Machine-learning estimates, not calculations

estimated r2SCAN+rVV10 gives cubic UO$_3$(100) with a trigonal Ba$_3$MgNb$_2$O$_9$(10-12) overlayer a work of separation of 1.68 J/m².
estimated r2SCAN+rVV10 gives cubic LaRu$_2$(111) with a hexagonal Ni$_3$N(0001) overlayer a work of separation of 3.43 J/m².
estimated r2SCAN+rVV10 gives cubic GeTe(111) with a trigonal PtSe$_2$(0001) overlayer (remark: this method failed a lab check: work of separation) a work of separation of 0.35 J/m².
estimated r2SCAN+rVV10 gives orthorhombic Zn$_2$SnO$_4$(010) [spinel (110)] with a cubic GaSb(110) overlayer a work of separation of 1.46 J/m².
estimated r2SCAN+rVV10 predicts that cubic SrMg(110) with a monoclinic Nb$_2$Se(100) overlayer has a work of separation of 1.37 J/m².
estimated r2SCAN+rVV10 predicts that orthorhombic RbO(001) with an orthorhombic SrSn(001) overlayer (remark: this method failed a lab check: work of separation) has a work of separation of 0.27 J/m².
estimated r2SCAN+rVV10 gives tetragonal TiAlN$_2$(001) [rock salt (100)] with a hexagonal AuSn(10-11) overlayer a work of separation of 1.64 J/m².
estimated r2SCAN+rVV10 gives tetragonal Ba$_3$SiO$_5$(110) with a hexagonal Pt$_2$Ge(10-10) overlayer (remark: this method failed a lab check: work of separation) a work of separation of 1.36 J/m².